Estimated by a model fitted to DFT

| crystal | method | remark | result |
|---|---|---|---|
| GaPO4(01−12) (berlinite structure)/Zn(0001) interface | ML-predicted r2SCAN+rVV10 | this method failed a lab check: a work of adhesion's change between two substrates | ideal work of separation (W_sep) 0.46 J m⁻² |
| P4/nmm ZrSiSe(001) on F-43m GaSb(110) | ML-predicted r2SCAN+rVV10 | this method failed a lab check: work of separation | separation work 0.24 J m⁻² |